Estimates, from a fitted model

# ML-estimated E_g [electron volts]; ML-estimated formation enthalpy [eV per atom]; ML-estimated melting point [kelvin]; ML-estimated volume per atom [Å³]; ML-estimated Debye temperature [kelvins]
GaSb2Se4Br | 1.42 -0.46 832 27.5 174
Sm2EuO4 | 2.42 -3.6 2296 15.55 354
TlGaSiO₄ | 4.38 -2.3 1268 15.28 316
strontium lanthanum bismuth oxide (Sr₂LaBiO₆) | 2.58 -2.7 2115 15.65 357
Zr₀.₆₈Ta₁.₃₂N₃.₀₃O₀.₁₂ | 1.72 -1.4 2221 11.23 471
Sn2Ga1.97In0.03S5 | 2.06 -0.68 1007 23.6 237
Se0.3S0.7 | 2.29 0.00 392 26.1 162
CsPbBr₀.₈Cl₂.₂ | 2.75 -1.6 789 35.8 140
LaBi₀.₈Y₀.₂Fe₂O₆ | 2.04 -2.3 1637 12.29 402
cerium magnesium phosphide (CeMg₃P₃) (space group P6₃/mmc) | 0.91 -1.1 1676 22.1 389
LiHg₀.₄Zn₀.₆PS₄ | 2.97 -0.75 952 21.2 265
NaMnAs₀.₂P₀.₈O₄ | 4.53 -2.4 1305 11.80 502
HgTe₀.₀₇S₀.₉₃ | 0.93 -0.24 978 25.3 153
K₂PdSe₁.₄O₀.₆ | 1.55 -1.1 1008 24.2 217
chromium yttrium oxide (Cr₁.₇Y₀.₃O₃) | 2.93 -2.6 2361 9.94 663
In₂Bi₃Te₂.₈IO₄.₂ | 0.88 -1.0 1134 23.0 181